Surrogate-model predictions

formula; symmetry; system; functional; remark; result
Si2N2O; Cmc21; C migration by the vacancy mechanism, orthorhombic, on N's site, paired with a vacancy of N, charge 0; estimated r²SCAN; -; migration barrier 4.58 eV
ZrO2; P21/c; Ta migration by the interstitial mechanism, monoclinic, charge +4; ML-estimated HSE; -; migration barrier 2.27 eV
zincite (ZnO); -; defect pair of Sc at the Zn position and Hf at the Zn position (Sc_Zn–Hf_Zn); surrogate HSE; -; binding energy (positive if they attract) (between neutral defects) -0.84 eV
h-BN; No. 194; defect pair of Mg at the B position and As at the B position (Mg_B–As_B); ML-estimated HSE; shallow levels aren't counted; transition level below conduction band (+1/0) 2.44 eV
SiC; F-43m; P migration by the interstitial mechanism, 3C, charge 0; ML-predicted HSE; -; migration barrier 1.51 eV
sapphire (Al2O3); -; defect pair of Mo at the Al position and Hf at the Al position (Mo_Al–Hf_Al); surrogate HSE; -; binding energy (positive if they attract) (Hf_Al(+1) + Mo_Al(+2) → Hf_Al–Mo_Al(+3)) -0.73 eV
monoclinic HfO2; -; defect pair of Nb at the Hf position and In at the Hf position (Nb_Hf–In_Hf); estimated HSE; -; binding energy (positive if they attract) (In_Hf(-1) + Nb_Hf(-1) → In_Hf–Nb_Hf(-2)) -0.16 eV
cubic Y2O3; -; defect pair of Sn at the Y position and La at the Y position (Sn_Y–La_Y); estimated HSE; shallow levels aren't counted; transition level above valence band (+1/-1) 3.95 eV